These calculated values have been blurred a little, so none is exact.

Entry for Cd in place of Al, Ga or In at the interface of In0.5Al0.5P on In0.5Ga0.5P(001) (1.55×10¹⁴ per cm²): approximate DFT (r2SCAN) ΔE vs. main interface site (In site, In$_{0.5}$Ga$_{0.5}$P atomic layer 4) = about 0.2 eV.
Turning to the Si/Si$_{0.75}$Ge$_{0.25}$(001) heterojunction with Cu incorporated interstitially at the interface (1.66×10¹⁴ per cm²) (remark: the alloy is an ordered stand-in), the approximate DFT (r2SCAN) energy of an interstitial in bulk Si relative to the main interface site amounts to 0.05 eV.
The approximate hybrid DFT (HSE06) energy of an interstitial in bulk Ge relative to the main interface site for Cl as an interstitial at the interface of Ge on Si(110) (1.59×10¹⁴ per cm²) (remark: another sort of site lies lower) is about 0.0 eV.
The approximate DFT (r2SCAN) number for the energy change on moving the impurity from the main interface site to the Ge site in the bulk of Si$_{0.75}$Ge$_{0.25}$ of C in place of Ge or Si at the interface of Si0.75Ge0.25 on Si(001) (1.69×10¹⁴ per cm²) (remark: the alloy is an ordered stand-in) is about 0.12 eV.
The energy with respect to the main interfacial site when replacing Si in the first atomic layer of silicon obtained with approximate DFT (r2SCAN) for aluminum occupying Ge or Si lattice sites at the interface of Si$_{0.75}$Ge$_{0.25}$ on (001)-oriented silicon (1.69×10¹⁴ per cm²) (remark: the alloy is an ordered stand-in) is about 0.11 eV.
The approximate hybrid DFT (HSE06) data give the energy of an interstitial in bulk Si relative to the main interface site for Br in an interfacial interstitial site of the Si$_{0.5}$Ge$_{0.5}$/Si(001) heterostructure (1.69×10¹⁴ per cm²) (remark: the alloy is an ordered stand-in) as 0.23 eV.
For the Al$_{0.25}$Ga$_{0.75}$N/GaN(0001) heterostructure with an interfacial N atom replaced by S (2.85×10¹⁴ per cm²), we find the approximate DFT (r2SCAN) energy change on moving the impurity from the main interface site to the N site in the bulk of GaN to be about 0.0 eV.
The value we adopt for the approximate DFT (r2SCAN) energy at the N site in the second atomic layer of GaN relative to the main interface site of P in place of N at the interface of In0.25Ga0.75N on GaN(0001) (2.85×10¹⁴ per cm²) is about 0.3 eV.
Result for Sn substituting for Al or Ga at the AlN/GaN(0001) interface (2.85×10¹⁴ per cm²), approximate hybrid DFT (HSE06) level, energy change on moving the impurity from the main interface site to the Al site in the bulk of AlN: 0.22 eV.
Approximate hybrid DFT (HSE06) puts the relative energy when substituting for Ge in the bulk-like region of Ge (main interface site = 0) for Te substituting for Ge or Si at the interface between Si$_{0.5}$Ge$_{0.5}$ and the Ge(001) substrate (1.55×10¹⁴ per cm²) (remark: the alloy is an ordered stand-in) at about 0.17 eV.
For substitutional Ge on the Si site at the GaP/Si(001) interface (1.69×10¹⁴ per cm²), we find the approximate hybrid DFT (HSE06) energy for Si-site substitution in the third atomic layer of Si with respect to the main interfacial site to be about 0.0 eV.
As for O as an interstitial at the interface of Ge on Si(001) (1.69×10¹⁴ per cm²) (remark: a nearly equal site gives another shift), the energy of the interstitial configuration at the interface, measured from the primary interface site with approximate DFT (r2SCAN) comes out at about -0.05 eV.
